Machine-learning estimates, not calculations

Formula & Symmetry & System & Method & Remark & Result \\
\hline
diamond cubic Si & Fd-3m & nearest-neighbor pair of a Pt_Si substitution and gold at a silicon site & surrogate HSE06 & - & binding energy (positive if they attract) (between neutral defects) 1.48 eV \\
rutile GeO2 & P42/mnm & O at a site normally held by Ge paired with S on the O sublattice at nearest-neighbour distance & ML-predicted HSE06 & - & neutral binding energy 1.94 eV \\
anatase TiO2 & I41/amd & one H atom in an interstitial position in the first coordination shell of Zn substituting for Ti & surrogate HSE06 & - & binding energy of the pair in charge state +2 0.25 eV \\
bixbyite In2O3 & Ia-3 & Si occupying one In site and B at a site normally held by In side by side & ML-predicted HSE06 & shallow levels aren't counted & energy of the +2/+1 transition above the valence band top 0.76 eV \\
4H-SiC & P63mc & 1NN complex of a single Fe interstitial with a single Si vacancy & ML-predicted HSE06 & shallow levels aren't counted & ε(+1/0) above the valence band maximum 0.88 eV \\
monoclinic HfO2 & - & interstitial F next to interstitial K & estimated HSE06 & - & binding energy with pair and constituents neutral 4.96 eV \\
wurtzite GaN & - & Si on the N sublattice with one S atom in place of a host N atom as its nearest neighbour & ML-estimated HSE06 & - & pair binding energy at total charge 0 0.41 eV \\
bromellite (BeO) & - & complex of a carbon atom occupying a beryllium site and yttrium substituting for beryllium & surrogate HSE06 & - & reaction energy gain for C_Be(-2) + Y_Be(+1) → C_Be–Y_Be(-1) 2.85 eV \\
α-Al2O3 & - & complex of an extra, interstitial H atom and a Ni interstitial & ML-predicted HSE06 & - & complex binding energy, H_i(+1) + Ni_i(+2) → H_i–Ni_i(+3) -0.56 eV \\
zinc-blende ZnTe & - & W atom at an interstitial site in the +1 charge state & estimated r2SCAN & - & activation energy for migration 1.09 eV \\
alpha-quartz SiO2 & P3221 & As substituting for O paired with an extra, interstitial H atom & ML-HSE06 & shallow levels aren't counted & thermodynamic charge transition level (0/-2) from the valence band 6.9 eV \\
zinc-blende SiGe & - & B on the Ge site next to a Cr interstitial, an ordered alloy & ML-estimated HSE06 & - & pair binding energy (B_Ge(-1) + Cr_i(+2) → B_Ge–Cr_i(+1)) 0.79 eV \\
Hf0.5Zr0.5O2 in hafnia's polar orthorhombic form, with Hf and Zr in alternate (001) planes & - & F atom at an interstitial site beside Re at a Hf site & ML-HSE06 & - & binding energy (positive if they attract) (Re_Hf(-4) + F_i(-1) → Re_Hf–F_i(-5)) -0.13 eV \\
β-Ga2O3 & - & Ga vacancy paired with an O interstitial & ML-HSE06 & - & binding energy, neutral complex from neutral partners 2.35 eV \\
cubic Y2O3 & Ia-3 & nearest-neighbor pair of a F_O substitution and C substituting for Y & ML-predicted HSE06 & - & neutral complex dissociation energy 2.63 eV \\
ZnSe & F-43m & Cr on interstitial sites carrying total charge +3, zinc-blende & ML-predicted r2SCAN & - & migration barrier 1.19 eV \\
wurtzite ZnO & - & nearest-neighbour configuration of Na substituting for Zn and Si occupying one O site & ML-HSE06 & - & binding energy at E_F = the valence band's top 4.61 eV \\
SnO2 & - & interstitial Cr atom in the +4 charge state, rutile & ML-predicted r2SCAN & - & migration barrier 1.24 eV \\
zinc-blende InP & - & Cl on the P site paired with a P vacancy in charge state +3 & surrogate HSE06 & - & migration barrier 2.26 eV \\
monoclinic ZrO2 & - & extra, interstitial oxygen atom beside scandium on the zirconium site & ML-predicted HSE06 & - & binding energy (Fermi level at mid-gap) -0.07 eV \\
CdTe & F-43m & Co migration by the interstitial mechanism, zinc-blende, charge +2 & estimated r2SCAN & - & migration barrier 0.49 eV \\
CuAu-I ordered In0.5Ga0.5As & - & interstitial vanadium atom paired with a substitutional aluminum impurity at the indium site, long-range-ordered alloy & surrogate HSE06 & - & E_bind (Al_In^{0} + vanadium_i^{+2} → (Al_In–vanadium_i)^{+2}, isolated defects minus complex) 0.1 eV \\
BN & F-43m & Na_B substitutional defect paired with Y substituting for B at nearest-neighbour distance & ML-estimated HSE06 & - & binding energy (positive if they attract) (Na_B(-1) + Y_B(0) → Na_B–Y_B(-1)) 1.12 eV \\
wurtzite AlN & - & Mn on Al's site next to Y on Al's site & ML-estimated HSE06 & shallow levels aren't counted & transition level above valence band (+2/+1) 0.66 eV \\